Formula  Space group  Theory  Permittivity at 633 nm (ε2)
monoclinic RhPt6Co2Fe3  C2/m  ML-DFT-r2SCAN  32.1